Surrogate-model predictions

Compound, Functional, Remark, W_sep [J/m2]
P6/mmm LaCu2(0001) on P63/mmc Ti3Al(10-10), ML-estimated r²SCAN+rVV10, -, 3.43
AlGaN2(100) [Pmc2_1] [wurtzite (11-20)] covered by VRh3(100) [Pm-3m], ML-estimated r²SCAN+rVV10, this method failed a lab check: work of separation, 3.96
Hf(0001) on In2O3(110) (bixbyite structure), ML-estimated r²SCAN+rVV10, this method failed a lab check: a work of adhesion's change between two substrates, 4.05
F-43m GaSb(110) on Pnma LaFeO3(100), ML-estimated r²SCAN+rVV10, -, 0.8
TiO(001) [C2/m] covered by FePt(101) [P4/mmm], ML-estimated r²SCAN+rVV10, -, 3.06
BeTe(111)A [F-43m] covered by Co2MnSi(111) [Fm-3m], ML-estimated r²SCAN+rVV10, this method failed a lab check: work of separation, 2.33
Fd-3m LuIr2(111) on P63mc GaN(10-10), ML-estimated r²SCAN+rVV10, this method failed a lab check: work of separation, 2.78
Nb5Si3(100) [I4/mcm] covered by Pt(100) [Fm-3m], ML-estimated r²SCAN+rVV10, -, 5.68
Fm-3m ScS(100) on P63/mcm Hf5Si3(10-10), ML-estimated r²SCAN+rVV10, -, 2.23
Pd(001)/Al-terminated Ti2AlN(0001), ML-estimated r²SCAN+rVV10, "this method has passed no lab check, and failed one on pairs that react", 5.06
Cd(0001)/layered boron nitride-type BN(0001), ML-estimated r²SCAN+rVV10, this method failed its lab check, 0.29
CaMg2As2(0001) [P-3m1] covered by P(010) [Cmce], ML-estimated r²SCAN+rVV10, -, 0.59
Cmcm BaPdS2(110) on Pnma LaGaO3(110), ML-estimated r²SCAN+rVV10, -, 0.75
Ag(111) [Fm-3m] covered by LaRu2(110) [Fd-3m], ML-estimated r²SCAN+rVV10, -, 2.37
Sr3BiN(110) [Pm-3m] covered by Ti5Si3(10-10) [P6_3/mcm], ML-estimated r²SCAN+rVV10, this method failed a lab check: work of separation, 2.07
SrAu2O4(110) [I4_1/a] covered by Pd(110) [Fm-3m], ML-estimated r²SCAN+rVV10, this method failed a lab check: work of separation, 2.53
K(110)/Mg-terminated MgB2(0001), ML-estimated r²SCAN+rVV10, "this method has passed no lab check, and failed one on pairs that react", 0.57
YPt2(100) [Fd-3m] covered by Ra(100) [Im-3m], ML-estimated r²SCAN+rVV10, -, 2.17
CsPbF3(110) [Pm-3m] covered by SnF4(001) [I4/mmm], ML-estimated r²SCAN+rVV10, -, 0.27
I23 Bi12GeO20(100) on Fm-3m K2SnCl6(100), ML-estimated r²SCAN+rVV10, -, 0.32
CaF2(110) [Fm-3m] covered by Cu(111) [Fm-3m], ML-estimated r²SCAN+rVV10, this method failed a lab check: work of separation, 0.47
Fm-3m Pd(110) on Fm-3m CaF2(110), ML-estimated r²SCAN+rVV10, this method failed a lab check: work of separation, 0.9
ZnGa2Te4(001) [I-4] covered by GeTe(100) [Fm-3m], ML-estimated r²SCAN+rVV10, -, 0.72
Pm-3m FeRh(110) on P63/mmc Ti3SiC2(0001), ML-estimated r²SCAN+rVV10, -, 4.3
Ag(100) [Fm-3m] covered by Ni3Se2(01-12) [R32], ML-estimated r²SCAN+rVV10, -, 0.92
Re(0001)/Ta3N5(110), ML-estimated r²SCAN+rVV10, this method failed its lab check, 2.75
P6/mmm YCu5(11-21) on Pnma Fe3C(110), ML-estimated r²SCAN+rVV10, -, 3.27
Ba2ZnBi2(011) [Ibam] covered by Bi2O2Te(112) [I4/mmm], ML-estimated r²SCAN+rVV10, -, 0.95
ScAl3(111) [Pm-3m] covered by WSi2(110) [I4/mmm], ML-estimated r²SCAN+rVV10, -, 2.96
BaAgSb(10-12) [P6_3/mmc] covered by C(111) [Fd-3m], ML-estimated r²SCAN+rVV10, -, 0.73
Co2AlSi2(11-20) [P-3m1] covered by Na(110) [Im-3m], ML-estimated r²SCAN+rVV10, -, 1.36
PrCd(111) [Pm-3m] covered by TaSb2(10-1) [C2/m], ML-estimated r²SCAN+rVV10, -, 1.98